Surrogate-model predictions

I-42d MgGeP2(001) on Pnnm FeSe2(101) was studied in ML-predicted r²SCAN+rVV10, where its work of separation equals 1.28 J/m^2. P63/mmc Cr2AlC(0001) on Pmmn Cu3Al(001) was studied in ML-predicted r²SCAN+rVV10, where its work of separation equals 4.27 J/m^2. Im-3m Mo(110) on I41/amd LuVO4(100) was studied in ML-predicted r²SCAN+rVV10 (remark: this method failed a lab check: work of separation), where its work of separation equals 1.35 J/m^2. Fm-3m Au(110) on Fm-3m Ni(100) was studied in ML-predicted r²SCAN+rVV10, where its work of separation equals 3.22 J/m^2.